Estimates, from a fitted model

Columns: ML-estimated energy gap [eV]; ML-estimated optical dielectric constant; ML-estimated melting point [K]; ML-estimated volume per atom [Å³]
Cs2K4Be2O5 is 3.7 2.75 1075 19.16
TaCsSe2O7 is 4.5 3.50 1171 16.96
Bi2Se0.7S0.3I2O11 is 3.7 4.44 855 15.10
Zr4H2C5S2N8 is 3.1 4.51 1069 15.47
KBi3Se5 is 0.48 15.0 998 29.8
Gd3.53Sc0.47S6 is 2.1 7.4 1838 22.1
orthorhombic CdTaNO2 [Pnma] is 2.3 6.8 1804 12.08
NaLu(Te2S5)2 is 1.6 6.9 769 26.3
La2AsCoO6 is 1.7 4.60 1758 12.23
TlInSe3 is 1.4 8.2 823 28.1
CdGa1.6Y0.4S4 is 3.2 5.3 1346 22.7
ordered Cs0.5Rb0.5MnSe4 is 1.5 5.6 882 30.9
CsBi9(Mg2Se9)2 is 0.62 13.2 1102 28.0
V0.92CoGe0.08O4 is 1.6 5.5 1391 11.58
Rb4(ZrSe5)3 is 1.8 6.3 1063 29.7
BaV2Au2O6 is 1.9 5.4 1324 15.01
CsHf0.9W1.1O6 is 3.6 3.73 1756 16.22
Li4MnAg2Bi2Cl14 is 2.8 3.82 667 23.5
Sr1.98Ca0.02MgWO6 is 3.6 4.00 2308 12.38
KTe2Sb is 0.50 12.8 913 35.5
Cd0.85Hg0.15Te is 0.9 7.9 1210 33.5
RuAsS0.95Se0.05 is 1.1 17.1 1559 16.07
Ba1.574Sr0.15H2.447Cl is 3.3 3.79 1095 20.9
Gd2ZnO4 is 4.6 4.02 2095 14.48